MnPd<sub>2</sub>In (Cmcm)
functional: ML-DFT-r2SCAN
density: 10 g cm⁻³

Rh2PtGe4 (R-3m)
functional: ML-DFT-r2SCAN
density: 10 g cm⁻³

MgNb<sub>2</sub>V<sub>2</sub>O<sub>8</sub> (C2)
functional: ML-r2SCAN+U
density: 4.6 g cm⁻³

HfWS<sub>2</sub> (P6<sub>3</sub>/mmc)
functional: ML-DFT-HSE06
density: 11 g cm⁻³

YTi<sub>3</sub>CoSn<sub>7</sub>P<sub>2</sub> (I4/mmm)
functional: ML-DFT-r2SCAN
density: 6.7 g cm⁻³

AuIrS2 (R-3m)
functional: ML-DFT-r2SCAN
density: 10 g cm⁻³

Li9HfTiZn2N7 (P1)
functional: ML-DFT-r2SCAN
density: 4.3 g cm⁻³

SiAgPO5 (P21/c)
functional: ML-DFT-r2SCAN
density: 3.9 g cm⁻³

Nb5O2N3 (R-3m)
functional: ML-DFT-r2SCAN
density: 8.0 g cm⁻³

Y<sub>5</sub>RhSn<sub>2</sub> (Pnma)
functional: ML-r2SCAN+rVV10
density: 6.0 g cm⁻³

MgPtSb<sub>2</sub> (Pmmn)
functional: ML-DFT-r2SCAN
density: 8.4 g cm⁻³

LaCd<sub>2</sub>Sn<sub>3</sub> (Pbcm)
functional: ML-DFT-r2SCAN
density: 7.4 g cm⁻³

Y<sub>8</sub>Al<sub>20</sub>SnTe<sub>14</sub>O<sub>30</sub> (C2/m)
functional: ML-DFT-r2SCAN
density: 4.5 g cm⁻³

BaTa<sub>6</sub>O<sub>16</sub> (Pbam)
functional: ML-r2SCANh
density: 8.4 g cm⁻³

Mn2CuO5 (P2/c)
functional: ML-r2SCAN+U
density: 5.4 g cm⁻³

YIn2Se4I (Pnma)
functional: ML-r2SCAN+rVV10
density: 5.5 g cm⁻³